Surrogate-model predictions

Within ML-predicted HSE06, As on In's site next to Sn on In's site in CuAu-I ordered InGaAs2 [P-4m2] (an ordered alloy) (remark: shallow levels aren't counted) is found to have a trap depth Ec − Et (2+/+) of 0.34 eV. The oxygen-copper pair (O_S–Cu_i) in 2H-tungsten disulphide [No. 194] was studied in ML-estimated HSE06, where its complex binding energy (O_S⁰ + Cu_i⁻ → (O_S–Cu_i)⁻, energy released on pairing) equals 0.19 eV. Within ML-estimated HSE06, Al on C's site next to interstitial N in 4H-SiC [P63mc] is found to have a complex binding energy (Al_C²⁺ + N_i⁺ → (Al_C–N_i)³⁺, energy released on pairing) of 1.61 eV. Si on Zr's site next to interstitial H in monoclinic ZrO2 [P21/c] was studied in ML-predicted HSE06, where its complex binding energy (Si_Zr⁰ + H_i⁻ → (Si_Zr–H_i)⁻, energy released on pairing) equals 1.48 eV. Ta migration by the interstitial mechanism in Si3N4 [P63/m] (β-phase, charge 0) was studied in ML-predicted HSE06, where its migration barrier equals 1.13 eV. Within ML-HSE06, Ta on Ga's site next to W on Ga's site in zinc-blende GaSb [F-43m] (remark: shallow levels aren't counted) is found to have a trap level Et − Ev (+/0) of 0.49 eV. Within estimated HSE06, Nb on Mg's site next to interstitial K in MgO [Fm-3m] is found to have a complex binding energy (Nb_Mg²⁺ + K_i⁺ → (Nb_Mg–K_i)³⁺, energy released on pairing) of -0.71 eV. Within estimated HSE06, the sodium-copper pair (Na_Hf–Cu_i) in m-hafnium dioxide is found to have a complex binding energy (Na_Hf²⁻ + Cu_i²⁺ → (Na_Hf–Cu_i)⁰, energy released on pairing) of 2.37 eV. The silver-iron pair (Ag_Si–Fe_i) in α-quartz silicon dioxide was studied in ML-predicted HSE06 (remark: shallow levels aren't counted), where its trap depth Ec − Et (2-/3-) equals 0.9 eV. Within estimated HSE06, the silver-nitrogen pair (AgZn–NO) in IGZO [No. 10] (an ordered alloy) (remark: shallow levels aren't counted) is found to have a trap depth Ec − Et (-/2-) of 0.27 eV. Within ML-HSE06, the antimony-tantalum pair (SbAl–TaAl) in corundum (aluminium oxide) is found to have a complex binding energy (Sb_Al⁻ + Ta_Al⁰ → (Sb_Al–Ta_Al)⁻, energy released on pairing) of 1.63 eV. Nb migration by the vacancy mechanism in BeO [P63mc] (wurtzite, on Be's site, paired with a vacancy of Be, charge -2) was studied in estimated r2SCAN, where its migration barrier equals 2.43 eV. Within ML-predicted HSE06, In on Zn's site next to interstitial Cu in wurtzite ZnO [P63mc] is found to have a complex binding energy (In_Zn⁺ + Cu_i²⁺ → (In_Zn–Cu_i)³⁺, energy released on pairing) of -1.1 eV. The lutetium-fluorine pair (Lu_Sc–F_i) in cubic scandium(III) oxide [No. 206] was studied in ML-HSE06, where its complex binding energy (Lu_Sc⁰ + F_i⁺ → (Lu_Sc–F_i)⁺, energy released on pairing) equals 0.33 eV. B on Ga's site next to interstitial Ni in wurtzite GaN [P63mc] was studied in ML-estimated HSE06, where its complex binding energy (B_Ga⁰ + Ni_i⁰ → (B_Ga–Ni_i)⁰, energy released on pairing) equals 0.75 eV. Cu on Ga's site next to Zr on Ga's site in β-Ga2O3 [C2/m] was studied in estimated HSE06 (remark: shallow levels aren't counted), where its trap level Et − Ev (2+/+) equals 0.25 eV. Within surrogate HSE06, the potassium-silicon pair (KIn–SiIn) in bixbyite indium sesquioxide [No. 206] is found to have a complex binding energy (K_In²⁻ + Si_In⁺ → (K_In–Si_In)⁻, energy released on pairing) of 1.31 eV. Within ML-predicted r2SCAN, diffusion of interstitial vanadium in hexagonal lanthanum(III) oxide (q=+1) is found to have a migration barrier of 1.34 eV. The sodium-zinc pair (NaMo–ZnMo) in 2H-molybdenum(IV) sulfide [No. 194] was studied in ML-estimated HSE06 (remark: shallow levels aren't counted), where its trap level Et − Ev (2-/3-) equals 1.17 eV. The sulfur-tin pair (SO–SnHf) in hafnon (hafnium orthosilicate) was studied in ML-predicted HSE06, where its complex binding energy (neutral defects, energy released on pairing) equals 0.63 eV. Within ML-predicted HSE06, the hafnium-silicon pair (HfGa–SiGa) in ZB gallium(III) arsenide (remark: shallow levels aren't counted) is found to have a trap level Et − Ev (+/0) of 1.33 eV. Sb on C's site next to interstitial Fe in C [Fd-3m] was studied in ML-predicted HSE06 (remark: shallow levels aren't counted), where its trap level Et − Ev (+/0) equals 3.02 eV. Pd on Si's site next to Se on Si's site in diamond cubic Si [Fd-3m] was studied in surrogate HSE06 (remark: shallow levels aren't counted), where its trap level Et − Ev (+/0) equals 0.71 eV. Within ML-estimated HSE06, C on O's site next to Ti on Ge's site in alpha-quartz GeO2 [P3121] is found to have a complex binding energy (C_O²⁺ + Ti_Ge⁰ → (C_O–Ti_Ge)²⁺, energy released on pairing) of 0.39 eV.